Surrogate-model predictions

Formula & Theory & Remark & Work of separation [J/m²] \\
\hline
LaMg(100)/Ag$_2$ZnSiS$_4$(010) junction & ML-r2SCAN+rVV10 & this method failed a lab check: work of separation & 1.8 \\
Imm2 Cu2GeTe3(010) on P4/nmm CuMnAs(100) & ML-r2SCAN+rVV10 & - & 1.1 \\
Cr$_3$Si(110)/BaPd(010) junction & ML-r2SCAN+rVV10 & - & 2 \\
Pm-3n Cr3Si(111) on P63/mmc Ti2AlC(0001) & ML-r2SCAN+rVV10 & - & 5.1 \\
Cr$_3$C$_2$(100)/ZnAl$_2$Se$_4$(100) junction & ML-r2SCAN+rVV10 & this method failed a lab check: work of separation & 1.7 \\
Co(0001) on TaC(110) (rock salt structure) & ML-r2SCAN+rVV10 & this method has passed no lab check, and failed one on pairs that react & 4.5 \\
Ca$_3$Ti$_2$O$_7$(100)/Ca$_2$Ta$_2$O$_7$(100) junction & ML-r2SCAN+rVV10 & - & 1.4 \\
hexagonal Co(10-11)/NiSi$_2$(111) junction & ML-r2SCAN+rVV10 & - & 3.5 \\
Sr$_2$NI(10-11)/ZnSiN$_2$(100) junction & ML-r2SCAN+rVV10 & - & 0.9 \\
SrTa$_2$O$_6$(100)/NdGaO$_3$(001) junction & ML-r2SCAN+rVV10 & - & 2.6 \\
SrMg(100)/LiPd(0001) junction & ML-r2SCAN+rVV10 & - & 2.6 \\
BaF$_2$(110)/Na$_2$PtO$_2$(001) junction & ML-r2SCAN+rVV10 & - & 1.2 \\
P21212 Pd7Se4(100) on I4/mmm TiGa3(112) & ML-r2SCAN+rVV10 & - & 2.6 \\
I4/mmm Sr3Ti2O7(001) on P21 Te2O5(001) & ML-r2SCAN+rVV10 & - & 0.5 \\
TiRu(111)/HoTl(100) junction & ML-r2SCAN+rVV10 & - & 4 \\
HfN(100)/ScSb(100) junction & ML-r2SCAN+rVV10 & - & 1.3 \\
Fm-3m Au(111) on P4/mbm V3B2(100) & ML-r2SCAN+rVV10 & - & 3.6 \\
Pnma Ru2Si(100) on I4/m Zr5Te4(110) & ML-r2SCAN+rVV10 & - & 2.7 \\
NdMg$_2$(100)/RbH(110) junction & ML-r2SCAN+rVV10 & this method failed a lab check: work of separation & 0.9 \\
P4/mbm V3B2(100) on Pm-3m RbGeI3(110) & ML-r2SCAN+rVV10 & this method failed a lab check: work of separation & 1.9 \\
Al(111)/Si-terminated Mo$_5$Si$_3$(110) interface & ML-r2SCAN+rVV10 & this method has passed no lab check, and failed one on pairs that react & 2.1 \\
C2/m NbAs2(20-1) on P-4m2 InGaP2(100) [zincblende (110)] & ML-r2SCAN+rVV10 & this method failed a lab check: work of separation & 1.1 \\
P63/mmc Cd(10-11) on P42/mnm CrO2(110) & ML-r2SCAN+rVV10 & - & 1.2 \\
V$_3$S(110)/Hf(10-10) junction & ML-r2SCAN+rVV10 & - & 3.8 \\
P6/mmm YGa2(0001) on F-43m SiC(110) & ML-r2SCAN+rVV10 & this method failed a lab check: work of separation & 2.9 \\
TaB$_2$(10-11)/Ba$_2$ZnBi$_2$(011) junction & ML-r2SCAN+rVV10 & this method failed a lab check: work of separation & 1.3 \\
P-6m2 MoC(11-20) on Pm-3m TmAu(111) & ML-r2SCAN+rVV10 & - & 3.2 \\
Cu$_2$CdSnTe$_4$(101)/PdS(100) junction & ML-r2SCAN+rVV10 & - & 1.1 \\
Cu$_2$SiSe$_3$(010)/K$_2$SiF$_6$(110) junction & ML-r2SCAN+rVV10 & - & 0.3 \\
ZrGe$_2$(001)/InGaSb$_2$(100) [zincblende (110)] junction & ML-r2SCAN+rVV10 & this method failed a lab check: work of separation & 0.9 \\
Pm-3m TbHg(111) on P63/mmc Hf3Al3C5(0001) & ML-r2SCAN+rVV10 & - & 2.5 \\
Cu(111)/LiCl(110) interface & ML-r2SCAN+rVV10 & this method failed a lab check: a work of adhesion's change between two substrates & 0.5 \\